Estimated by a model fitted to DFT

{"compound": "C", "space_group": "Fd-3m", "system": "diffusion of the Re_C-Va_C complex, diamond-cubic, 2- charge state", "method": "ML-predicted DFT-r2SCAN", "migration barrier [eV]": 6.73}
{"compound": "zinc-blende InP", "space_group": "F-43m", "system": "Cu on In's site next to Te on P's site", "method": "surrogate DFT-HSE06", "binding energy (positive if they attract) (Cu_In(-2) + Te_P(+1) → Cu_In–Te_P(-1)) [eV]": 1.03}
{"compound": "monoclinic HfO2", "space_group": "P21/c", "system": "Lu_Hf–Mg_Hf complex", "method": "estimated DFT-HSE06", "remark": "shallow levels aren't counted", "transition level above valence band (+1/0) [eV]": 0.51}
{"compound": "sinoite (N2OSi2)", "system": "Re_Si–Fe_i complex", "method": "ML-DFT-HSE06", "binding energy (positive if they attract) (Fermi level at mid-gap) [eV]": 0.91}
{"compound": "α-GaN", "system": "C_Ga–K_i complex", "method": "surrogate DFT-HSE06", "binding energy (positive if they attract) (Fermi level at the valence band's top) [eV]": 0.13}
{"compound": "4H-CSi", "system": "B_Si–Mg_C complex", "method": "surrogate DFT-HSE06", "remark": "shallow levels aren't counted", "transition level above valence band (0/-1) [eV]": 1.64}
{"compound": "corundum (Al2O3)", "system": "Li_Al–Mg_Al complex", "method": "ML-predicted DFT-HSE06", "remark": "shallow levels aren't counted", "transition level above valence band (0/-1) [eV]": 1.17}
{"compound": "wurtzite AlN", "space_group": "P63mc", "system": "Re on Al's site next to Y on Al's site", "method": "surrogate DFT-HSE06", "remark": "shallow levels aren't counted", "transition level above valence band (0/-1) [eV]": 4.51}
{"compound": "O2Ti", "space_group": "P42/mnm", "system": "diffusion of the F_O-Va_O complex, rutile, 3+ charge state", "method": "ML-predicted DFT-r2SCAN", "migration barrier [eV]": 0.97}
{"compound": "bixbyite In2O3", "system": "P_O–Zr_In complex", "method": "estimated DFT-HSE06", "binding energy (positive if they attract) (P_O(+5) + Zr_In(+1) → P_O–Zr_In(+6)) [eV]": -1.54}
{"compound": "CaF2", "space_group": "Fm-3m", "system": "zirconium diffusing interstitially, fluorite-type, 2+ charge state", "method": "ML-predicted DFT-HSE06", "migration barrier [eV]": 2.21}
{"compound": "Cu2O", "space_group": "Pn-3m", "system": "palladium diffusing interstitially, cuprite, 3+ charge state", "method": "ML-estimated DFT-HSE06", "migration barrier [eV]": 0.85}